ML-r2SCAN meta-GGA predicts that Sn₄SiO₁₀ in P2₁ (evaluated at temperature T = 300 K) has a κL of 10.4 W/m-K. ML-r2SCAN meta-GGA predicts that PVO4 in Cmmm (at 300 K) has a κL of 39 W/m-K. ML-r2SCAN meta-GGA gives GaRhI6 in R-3 (at 300 K) a κL of 1.09 W/m-K. ML-r2SCAN+U predicts that CdAlCrO₄ in Imma (evaluated at temperature T = 300 K) has a κL of 15.6 W/m-K. ML-r2SCAN+rVV10 predicts that Li₂CrSe₄ in I4̄2m (evaluated at temperature T = 300 K) has a κL of 1.54 W/m-K. ML-r2SCAN meta-GGA gives Au₄NiSi₂S₇ in Pm (evaluated at temperature T = 300 K) a κL of 2.16 W/m-K. ML-r2SCAN meta-GGA predicts that OsSi₄As₄ in P1 (evaluated at temperature T = 300 K) has a κL of 29.1 W/m-K. ML-r2SCAN+U predicts that Li₁₂La₄B₂O₁₅ in C2/c (evaluated at temperature T = 300 K) has a κL of 1.84 W/m-K. ML-r2SCAN+rVV10 predicts that Zr₄As₂O₁₃ in C2 (evaluated at temperature T = 300 K) has a κL of 4.2 W/m-K. ML-r2SCAN+rVV10 gives Y2CrIn3Si3Se13 in P21/m (at 300 K) a κL of 0.72 W/m-K. ML-r2SCAN meta-GGA gives Ta2Ni3O8 in Pbam (at 300 K) a κL of 10.4 W/m-K. ML-r2SCAN+rVV10 gives KNaS in P4/nmm (evaluated at temperature T = 300 K) a κL of 2.73 W/m-K. ML-r2SCAN meta-GGA gives Nb₇Ga₄SbO₂₆ in P2₁ (evaluated at temperature T = 300 K) a κL of 4.1 W/m-K. ML-r2SCAN meta-GGA predicts that Zn₃MgSe₄ in P4̄3m (evaluated at temperature T = 300 K) has a κL of 12.9 W/m-K. ML-r2SCAN meta-GGA gives La₃LuO₆ in P6̄m2 (evaluated at temperature T = 300 K) a κL of 5.6 W/m-K. ML-r2SCAN+U gives CeAg₂CAs₂O₆ in P1̄ (evaluated at temperature T = 300 K) a κL of 1.12 W/m-K.